Estimates for ideal, clean interfaces

At the ML-r²SCAN+rVV10 level, P3̄m1 ZrTe₂(0001) on P4₂/mnm Ti₂N(110) shows a W_sep of 2.09 J/m^2.
According to ML-r²SCAN+rVV10, I4̄2m Cu₂HgGeS₄(110) on F4̄3m InAs(110) has a W_sep of 0.95 J/m^2.
According to ML-r²SCAN+rVV10, P63/mmc AgAlO2(10-10) on Fm-3m CsF(100) has a W_sep of 0.32 J/m^2.
According to ML-r²SCAN+rVV10, Co(0001) on Zr-ended SrZrO3(101) (orthorhombic perovskite structure) (remark: this method failed a lab check: a work of adhesion's change between two substrates) has a W_sep of 1.61 J/m^2.
At the ML-r²SCAN+rVV10 level, I4/mmm WSi2(001) on Im-3m V(111) shows a W_sep of 5.05 J/m^2.
According to ML-r²SCAN+rVV10, Im-3m Ta(111) on P3221 SiO2(10-10) (remark: this method failed a lab check: work of separation) has a W_sep of 3.14 J/m^2.
At the ML-r²SCAN+rVV10 level, Cmcm BaZnOS(010) on I4/mcm KN₃(001) shows a W_sep of 0.53 J/m^2.
According to ML-r²SCAN+rVV10, Pm-3m Ti3InN(100) on Pmmn Cu3Al(021) has a W_sep of 2.87 J/m^2.
According to ML-r²SCAN+rVV10, Fm3̄m TaC(100) on P3̄m1 CaCd₂Sb₂(101̄1) (remark: this method failed a lab check: work of separation) has a W_sep of 0.8 J/m^2.
According to ML-r²SCAN+rVV10, Fm3̄m Ag(110) on Aea2 Si₂CN₄(100) (remark: this method failed a lab check: work of separation) has a W_sep of 0.89 J/m^2.
According to ML-r²SCAN+rVV10, Ni(111) on top of CdF₂(111) (remark: this method failed a lab check: a work of adhesion's change between two substrates) has a W_sep of 0.92 J/m^2.
At the ML-r²SCAN+rVV10 level, P63mc PbI2(0001) [4H polytype] on R-3m NaErS2(10-14) shows a W_sep of 0.23 J/m^2.